Estimates for ideal, clean interfaces

With ML-predicted r²SCAN+rVV10, we obtain for cubic ZrRh$_{3}$(100) on top of cubic Cu$_{3}$TaSe$_{4}$(110) (remark: this method failed a lab check: work of separation) a separation work of 2.24 J/m^2.
Calculations on fcc Ni(111) on top of ε-GaSe(0001) with ML-predicted r²SCAN+rVV10 (remark: this method failed a lab check: work of separation) yield a separation work of 0.93 J/m^2.
With ML-predicted r²SCAN+rVV10, we obtain for fcc Pd(111) on top of trigonal SiTe$_{2}$(0001) a separation work of 2.23 J/m^2.
Calculations on cubic YPt$_{3}$(110) on top of hexagonal InN(11-20) with ML-predicted r²SCAN+rVV10 (remark: this method failed a lab check: work of separation) yield a separation work of 2.52 J/m^2.
With ML-predicted r²SCAN+rVV10, we obtain for α-Pt$_{2}$Si(112) on top of orthorhombic La$_{2}$TiO$_{5}$(001) (remark: this method failed a lab check: work of separation) a separation work of 1.18 J/m^2.
Calculations on tetragonal Mo$_{2}$B(101) on top of trigonal Ni$_{2}$In$_{3}$(0001) with ML-predicted r²SCAN+rVV10 yield a separation work of 2.88 J/m^2.
Calculations on Pnma MoGe2(001) on P4/mbm Nb3B2(100) with ML-predicted r²SCAN+rVV10 yield a separation work of 6.32 J/m^2.
With ML-predicted r²SCAN+rVV10, we obtain for tetragonal Pd$_{4}$S(110) on top of rhombohedral Sb$_{2}$Te$_{3}$(0001) (remark: this method failed a lab check: work of separation) a separation work of 1.57 J/m^2.
Calculations on cubic Si(110) on top of PbFCl-type NdSF(001) with ML-predicted r²SCAN+rVV10 yield a separation work of 1.08 J/m^2.
Calculations on bcc K(110) on top of cubic Cu$_{3}$Au(110) with ML-predicted r²SCAN+rVV10 yield a separation work of 1.29 J/m^2.
With ML-predicted r²SCAN+rVV10, we obtain for bcc Ta(111) on top of trigonal PtS$_{2}$(0001) (remark: this method failed a lab check: work of separation) a separation work of 3.52 J/m^2.
With ML-predicted r²SCAN+rVV10, we obtain for AlB2-type YSi$_{2}$(11-20) on top of cubic CuBr(110) (remark: this method failed a lab check: work of separation) a separation work of 1 J/m^2.
With ML-predicted r²SCAN+rVV10, we obtain for cubic Yb(110) on top of tetragonal Ni$_{3}$P(110) a separation work of 2.43 J/m^2.
With ML-predicted r²SCAN+rVV10, we obtain for R-3m Bi4Se3(0001) on F-43m AlP(111)A (remark: this method failed a lab check: work of separation) a separation work of 1.21 J/m^2.
With ML-predicted r²SCAN+rVV10, we obtain for Pm-3m TiRu(111) on I4/mcm Ta2Si(112) a separation work of 4.43 J/m^2.
Calculations on cubic RbAu(100) on top of cubic LiCl(100) with ML-predicted r²SCAN+rVV10 yield a separation work of 0.3 J/m^2.
Calculations on a film of Ga(010) on diamond-structured C(110) with ML-predicted r²SCAN+rVV10 (remark: this method failed its lab check) yield an ideal work of separation (W$_{sep}$) of 3.19 J/m^2.
With ML-predicted r²SCAN+rVV10, we obtain for rutile IrO$_{2}$(110) on top of trigonal MgBr$_{2}$(0001) (remark: this method failed a lab check: work of separation) a separation work of 0.33 J/m^2.
With ML-predicted r²SCAN+rVV10, we obtain for LiCoO2(0001) covered by In(101) (remark: this method failed a lab check: work of separation) a separation work of 0.69 J/m^2.
Calculations on Cmcm NiB(111) on Fm-3m RbF(100) with ML-predicted r²SCAN+rVV10 (remark: this method failed a lab check: work of separation) yield a separation work of 0.36 J/m^2.
With ML-predicted r²SCAN+rVV10, we obtain for tetragonal MoSi$_{2}$(001) on top of trigonal SrMg$_{2}$N$_{2}$(0001) (remark: this method failed a lab check: work of separation) a separation work of 1.99 J/m^2.
With ML-predicted r²SCAN+rVV10, we obtain for cubic C(100) on top of rhombohedral RbLaO$_{2}$(10-14) a separation work of 1.15 J/m^2.
Calculations on a film of Pt(001) on GaN(10−10) with ML-predicted r²SCAN+rVV10 (remark: this method failed its lab check) yield an ideal work of separation (W$_{sep}$) of 2.76 J/m^2.
With ML-predicted r²SCAN+rVV10, we obtain for P63/mmc PtSb(10-10) on I4/mmm MoSi2(001) a separation work of 1.98 J/m^2.
Calculations on Fm-3m Al(110) on Pm-3m HfIr3(100) with ML-predicted r²SCAN+rVV10 yield a separation work of 5.98 J/m^2.
With ML-predicted r²SCAN+rVV10, we obtain for trigonal Sb$_{2}$Te(0001) on top of cubic AcH$_{2}$(111) a separation work of 1.32 J/m^2.
With ML-predicted r²SCAN+rVV10, we obtain for trigonal SnS$_{2}$(0001) on top of CsCl-type TlCl(110) a separation work of 0.32 J/m^2.
With ML-predicted r²SCAN+rVV10, we obtain for hcp Lu(10-10) on top of tetragonal Ba$_{4}$As$_{2}$O(001) (remark: this method failed a lab check: work of separation) a separation work of 1.23 J/m^2.
With ML-predicted r²SCAN+rVV10, we obtain for Pm-3m NdB6(111) on Fd-3m LuIr2(111) a separation work of 3.19 J/m^2.
With ML-predicted r²SCAN+rVV10, we obtain for orthorhombic Cu$_{3}$Ge(001) on top of monoclinic Ba$_{3}$P$_{14}$(010) (remark: this method failed a lab check: work of separation) a separation work of 0.86 J/m^2.
Calculations on tetragonal TiAlN$_{2}$(001) [rock salt (100)] on top of cubic NbO(110) with ML-predicted r²SCAN+rVV10 yield a separation work of 2.08 J/m^2.
Calculations on hexagonal Zr$_{3}$Al$_{3}$C$_{5}$(0001) on top of orthorhombic NiSi(001) with ML-predicted r²SCAN+rVV10 yield a separation work of 2.6 J/m^2.